Machine-learning estimates, not calculations

Task: estimate the ML-r²SCAN+rVV10 result for Ir(111) on Sc-ended ScB2(11−21) (aluminium diboride structure) (remark: this method has passed no lab check, and failed one on pairs that react).
Answer: work of interfacial separation per unit area 3.45 J/m2

Task: estimate the ML-r²SCAN+rVV10 result for Mo(110) on top of KTbS₂(0001) (remark: this method failed a lab check: work of separation).
Answer: interface separation energy 0.38 J/m2